Learned estimates of DFT results for possibly hypothetical materials (not calculations)

crystal, symmetry, method, energy separation between the two highest valence bands [eV]
LaSbO4, C2/c, ML-r2SCAN meta-GGA, 0.03
NaIO₂F₂, Cmcm, ML-r²SCAN+rVV10, 0.00
Ca₉Hf₄SnGe₆O₃₀, P2₁/c, ML-r2SCAN meta-GGA, 0.32
C₁₁H₁₁NO₅Zn, P1̄, ML-r²SCAN+rVV10, 0.03
CaScAgSe₂S, Cmcm, ML-r²SCAN+rVV10, 0.05
BaCa₂WN₄, Pmn2₁, ML-r2SCAN meta-GGA, 0.00
KP₄O₆Br, P6/mmm, ML-r²SCAN+rVV10, 0.72
NaH₃As₄O₁₂, P1, ML-r2SCAN meta-GGA, 0.02
vacancy-ordered double perovskite cesium platinum iodide, -, ML-r²SCAN+rVV10, 0.00
YMg₁₂As₇P₂, Pm, ML-r2SCAN meta-GGA, 0.10
CsCu₃Ag₂MoO₉, P1̄, ML-r²SCAN+U, 0.08
Cs₂Mn₄O₉, C2/m, ML-r2SCAN meta-GGA, 0.11
TlRh(WO₄)₂, C2/m, ML-r2SCAN meta-GGA, 0.25
C₁₀H₁₀Cl₄N₄Zn, C2/c, ML-r²SCAN+rVV10, 0.00
Al(NH₃)PO₄, P1̄, ML-r²SCAN+rVV10, 0.07
N₁₆H₂₀S₂, C222₁, ML-r²SCAN+rVV10, 0.00